Please note that all values here are machine-learned estimates of the indicated method's results, not actual calculations or measurements. Some random noise has been added.

Turning to Sb(0001) on Zr-terminated ZrB2(0001) (aluminium diboride type) with zirconium at 0.43 monolayer coverage where the two meet (remark: this method has passed no lab check, and failed one on pairs that react), the ML-estimated r2SCAN+rVV10 relaxed separation energy per unit area amounts to 3.24 J m⁻².
For a system consisting of Au(111)/WO3(001) (monoclinic tungsten trioxide type) with aluminum at 0.40 monolayer coverage between film and substrate (remark: not checked against measurements), the ML-estimated r2SCAN meta-GGA relaxed separation work is about 0.9 J m⁻².
In this work, the relaxed work of separation (cost per unit area of detaching the film, with the impurity on the more favourable face) for a film of RuAl(110) on CaF2(110) (fluorite type) with an amount of sulfur equivalent to 1/4 ML at the interface (remark: not checked against measurements) at the ML-estimated r2SCAN meta-GGA level is 0.1 J m⁻².
Note that the ML-estimated r2SCAN+rVV10 impurity-modified work of separation for IrO2(100) (rutile type) coated with TiAl(101), with a sheet density of 1.3e15 magnesium atoms per cm² at the boundary (remark: this method has passed no lab check, and failed one on pairs that react) is 3.16 J m⁻².
With the ML-estimated r2SCAN meta-GGA functional, the impurity-modified work of separation for ZrO2(-111) (baddeleyite structure) covered first with 4.5e14 fluorine atoms per square centimetre and then with Ag(111) (remark: not checked against measurements) works out to 1.0 J m⁻².
For a system consisting of Rh(111) deposited over aluminum at 9.2 atoms per nm² on HfO2(001) (tetragonal zirconia structure) (remark: this method failed a lab check: a work of adhesion's change between two substrates), the ML-estimated r2SCAN+rVV10 relaxed film-substrate work of separation is about 2.06 J m⁻².
When the W(110)-on-WC-terminated W2C(110) (ζ-Fe2N type) interface carrying titanium at 0.95 monolayer coverage (remark: this method has passed no lab check, and failed one on pairs that react) is treated with ML-estimated r2SCAN+rVV10, the work of adhesion (energy per area to part the interface into relaxed surfaces, leaving the impurity where the energy is lower) is about 5.1 J m⁻².
The ML-estimated r2SCAN meta-GGA prediction for the relaxed work of separation (impurity left on the energetically preferred surface) of the RuAl(110)-on-YF3(111) (β-YF3 type) interface carrying manganese impurities at 6.7e14 cm⁻² (remark: not checked against measurements) is 1.03 J m⁻².
